Co2MnSi (Cmcm), Si migration by the vacancy mechanism, path: the easiest | ML-r2SCAN on a learned potential's paths | barrier height for migration: 1.6 eV
cubic Mo3AuN (Pm-3m, #221), molybdenum vacancy diffusion, path: the easiest | ML-r2SCAN on a learned potential's paths | barrier height for migration: 1.9 eV
orthorhombic SrCu4S3 (Cmcm, #63), S_i diffusion, path: the easiest | ML-r2SCAN on a learned potential's paths | barrier height for migration: 0.6 eV
cubic BaTiO3 (Pm-3m, #221), Ba_i diffusion, ion charge: 2, path: the easiest | ML-r2SCAN on a learned potential's paths | barrier height for migration: 0.4 eV
Y2ScInS6 (R3), Sc migration by the vacancy mechanism, charge: 1, path: the easiest | ML-HSE06 on a learned potential's paths | barrier height for migration: 1.6 eV
hexagonal SrSi4O9 (P-6c2, #188), Sr_i diffusion, ion charge: 2, path: the easiest | ML-r2SCAN on a learned potential's paths | barrier height for migration: 3.3 eV
orthorhombic Sr5Sb2O2 (Ima2, #46), strontium vacancy diffusion, ion charge: 3, path: the easiest | ML-r2SCAN+rVV10 on a learned potential's paths | barrier height for migration: 0.8 eV
orthorhombic V5Co (Cmmm, #65), vanadium vacancy diffusion, path: the easiest | ML-r2SCAN on a learned potential's paths | barrier height for migration: 0.6 eV
hexagonal Nb2InN (P63/mmc, #194), nitrogen vacancy diffusion, path: the easiest | ML-r2SCAN on a learned potential's paths | barrier height for migration: 2.7 eV
monoclinic BaLa3Al15Ni3Au5 (Pm, #6), Au_i diffusion, path: the easiest | ML-r2SCAN on a learned potential's paths | barrier height for migration: 0.9 eV
orthorhombic Zr3Sb4Mo2P2 (Imm2, #44), P_i diffusion, path: the easiest | ML-r2SCAN on a learned potential's paths | barrier height for migration: 1.1 eV
orthorhombic GeSe (Pnma, #62), selenium vacancy diffusion, ion charge: -2, path: the easiest | ML-HSE06 on a learned potential's paths | barrier height for migration: 0.7 eV
YAu2Si2 (I4/mmm), Au migration by the interstitial mechanism, path: the easiest | ML-r2SCAN on a learned potential's paths | barrier height for migration: 0.3 eV
rhombohedral LiNp3Cl8 (R-3m, #166), Li_i diffusion, path: the easiest | ML-r2SCAN+rVV10 on a learned potential's paths | barrier height for migration: 0.4 eV
hexagonal LaPdSb (P63/mmc, #194), lanthanum vacancy diffusion, path: the easiest | ML-r2SCAN on a learned potential's paths | barrier height for migration: 2.4 eV
scheelite RaMoO4, radium vacancy diffusion, ion charge: 2, path: the easiest | ML-r2SCAN on a learned potential's paths | barrier height for migration: 1.6 eV
triclinic La2Si2O7 (P-1, #2), O_i diffusion, ion charge: 1, path: the easiest | ML-r2SCAN on a learned potential's paths | barrier height for migration: 0.9 eV
monoclinic VON (P21/c, #14), oxygen vacancy diffusion, ion charge: -2, path: the easiest | ML-HSE06 on a learned potential's paths | barrier height for migration: 1.0 eV
monoclinic Mn6Sb2S9 (P2, #3), Sb_i diffusion, ion charge: 1, path: the easiest | ML-r2SCAN+rVV10 on a learned potential's paths | barrier height for migration: 0.6 eV
tetragonal BaPr2In2O7 (P42/mnm, #136), oxygen vacancy diffusion, ion charge: -2, path: the easiest | ML-r2SCAN on a learned potential's paths | barrier height for migration: 0.6 eV
tetragonal Ba2Ca2OTe2F2 (I4/mmm, #139), F_i diffusion, ion charge: -1, path: the easiest | ML-HSE06 on a learned potential's paths | barrier height for migration: 0.4 eV
orthorhombic Hf3H4 (Immm, #71), hydrogen vacancy diffusion, path: the easiest | ML-r2SCAN on a learned potential's paths | barrier height for migration: 1.1 eV
Sc6CuTe2 (P-62m), Sc migration by the vacancy mechanism, charge: 3, path: the easiest | ML-HSE06 on a learned potential's paths | barrier height for migration: 1.0 eV
tetragonal ScAsO4 (I41/amd, #141), scandium vacancy diffusion, ion charge: 3, path: the easiest | ML-r2SCAN on a learned potential's paths | barrier height for migration: 2.1 eV
tetragonal Mn2SSe (I-4m2, #119), manganese vacancy diffusion, ion charge: 2, path: the easiest | ML-HSE06 on a learned potential's paths | barrier height for migration: 0.8 eV
cubic CaTl3 (Pm-3m, #221), thallium vacancy diffusion, path: the easiest | ML-r2SCAN on a learned potential's paths | barrier height for migration: 0.3 eV
trigonal LaRh2O6 (P-31m, #162), Rh_i diffusion, ion charge: 2, path: the easiest | ML-HSE06 on a learned potential's paths | barrier height for migration: 1.0 eV
monoclinic Y3Zr5InN7 (Cm, #8), N_i diffusion, path: the easiest | ML-r2SCAN on a learned potential's paths | barrier height for migration: 1.5 eV
orthorhombic Sr2Ga3In (Fmmm, #69), strontium vacancy diffusion, path: the easiest | ML-r2SCAN on a learned potential's paths | barrier height for migration: 1.4 eV
orthorhombic NiZrWN4 (Pnma, #62), Ni_i diffusion, ion charge: 2, path: the easiest | ML-r2SCAN on a learned potential's paths | barrier height for migration: 1.1 eV
triclinic MgAs2I12 (P-1, #2), Mg_i diffusion, ion charge: 2, path: the easiest | ML-r2SCAN+rVV10 on a learned potential's paths | barrier height for migration: 0.7 eV
hexagonal Sc8MnZn3Ga3 (P63/mmc, #194), Zn_i diffusion, path: the easiest | ML-r2SCAN on a learned potential's paths | barrier height for migration: 0.5 eV